ML-RPBE predicts that the (110) facet of LiGaO2 (I-42d, no. 122) has an adsorption energy of H by RPBE of 0.22 eV.
ML-r2SCAN predicts that amorphous La58Se26Pd16 oxide (remark: a learned potential made the glass) has a formation energy of -2.60 eV/atom.
ML-r²SCAN+rVV10 gives Fm-3m NdSe(100) covered by P4/mmm MnPt(110) (remark: this method failed a lab check) a work of separation of 2.13 J/m².
ML-HSE06 predicts that the (010) surface of Np2NiH9 (Pc) (from the bulk band edges) has an ionization energy of 4.66 eV.
ML-r2SCAN gives YAl(BO3)2 (C2, no. 5) a hole mass of 2.89 m_e.
ML-r2SCAN predicts that the (20-23) facet of HfYZnC (P63mc, no. 186) has a surface energy of 1.47 J/m2.
ML-r²SCAN+U+rVV10 predicts that Mn5O6 (P1, no. 1) has a shear modulus of 54 GPa.
ML-r²SCAN+rVV10 gives Ga(010) on AlF3(01−12) (rhombohedral trifluoride structure) (remark: this method failed a lab check) a work of separation of 0.39 J/m².
ML-r2SCAN predicts that ScYO3 (P21/m) (remark: without LO-TO splitting) has a highest zone-center phonon frequency of 681 cm-1.
ML-r²SCAN+rVV10 predicts that Ba8RhAs3Br4 (R-3m, no. 166) has a predicted band gap of 1.63 eV.
ML-r²SCAN on a learned potential's paths predicts that Al diffusion via vacancies in Ti4Al11 (P-1, no. 2) (path: the easiest) has a migration barrier of 0.72 eV.
ML-r2SCAN gives a-Al–La–O (37.2 at.% Al, 2.8 at.% La and 60 at.% O) (remark: a learned potential made the glass) a formation energy of -3.17 eV/atom.
an ML model of a dielectric-dependent hybrid + SOC predicts that the interface of β-Ga2O3 with β-Al1.5Ga0.5O3 on a (010) β-Al0.75In0.5Ga0.75O3 substrate (remark: this method failed a lab check) has a hole barrier from the first layer into the second of 0.17 eV.
ML-r2SCAN gives FrNa2NbSeS3 (P1, no. 1) an electronic permittivity by r2SCAN of 3.79.
ML-r2SCAN gives Ba3Zn3Ga4IrRh4 (P31m, no. 157) a formation energy of -0.54 eV/atom.
ML-r²SCAN+rVV10 predicts that a-Si–B–Ca–O–N (28.4 at.% Si, 8.4 at.% B, 3.2 at.% Ca, 34.8 at.% O and 25.2 at.% N) (remark: a learned potential made the glass) has a formation energy of -2.06 eV/atom.